Note: every value here is a machine-learned estimate of the named method's result; none was calculated or measured. Some random noise has been added.

As for Mo(110) in contact with LiF(001) across an interface containing 0.89 ML of aluminum (remark: not checked against measurements), the relaxed work of adhesion with ML-estimated DFT (r2SCAN) comes out at 0.46 J m⁻².
According to ML-estimated r2SCAN+rVV10, the work of separation (relaxed separated slabs minus the joined interface, per unit area, with the impurity on its preferred side) for NiSi₂(111) covered first with carbon impurities at 4.0e14 cm⁻² and then with Ag(111) (remark: this method has passed no lab check, and failed one on pairs that react) equals 1.6 J m⁻².
Evaluating the dopant segregation energy (positive if the dopant prefers the semiconductor interior to every interface site) for a single tellurium atom replacing Ge at the junction of Gd₃Si₅ (AlB2 type with ordered vacancies) and Ge(111) (remark: an idealized interface) with ML-estimated DFT (r2SCAN) gives -2.3 eV.
Method: ML-estimated r2SCAN+rVV10; property: work of separation (relaxed, with the impurity staying on whichever surface gives the lower energy); structure: Ir(111) on OsO₂(110) with boron at 2/3 monolayer coverage trapped beneath the film (remark: this method has passed no lab check, and failed one on pairs that react); value: 3.69 J m⁻².
ML-estimated hybrid DFT (HSE06) puts the E_b (> 0 is attractive) for neutral defects for a Li interstitial complexed with a Zn vacancy (Liᵢ–V_Zn) in zinc-blende SZn at 5.0 eV.
Here the E_bind for neutral defects (energy released on pairing) for the (V_Ga + O_i) complex in gallium arsenide (GaAs) is given by ML-estimated hybrid DFT (HSE06) as 1.3 eV.
Result for Ir(001) deposited over oxygen at an areal density of 10.7 nm^-2 on β-gallia-structured Al₂O₃(100) (remark: not checked against measurements), ML-estimated DFT (r2SCAN) level, interfacial work of separation: about 0.08 J m⁻².
Here the relaxed separation work for Ta(110) on TiO2-terminated SrTiO₃(001) with an amount of zirconium equivalent to 1 ML trapped beneath the film (remark: this method failed a lab check: a work of adhesion's change between two substrates) is given by ML-estimated r2SCAN+rVV10 as about 2.5 J m⁻².
Property: work of separation (relaxed, with the impurity staying on whichever surface gives the lower energy); system: the Ni(111)-on-SnO₂(100) interface carrying 5.8 oxygen atoms per square nanometre (remark: this method failed a lab check: a work of adhesion's change between two substrates); ML-estimated r2SCAN+rVV10 value: 0.9 J m⁻².
The value we adopt for the ML-estimated r2SCAN+rVV10 relaxed adhesion energy (work per area to split the interface, minimized over which surface keeps the impurity) of an overlayer of Nb(110) on Ta₂B(101) with 4.6 atoms/nm² of fluorine at the buried interface (remark: this method has passed no lab check, and failed one on pairs that react) is about 2.6 J m⁻².
